NaHF in C2 / ML-r2SCAN+rVV10 / electron density of states mass 0.78 m_e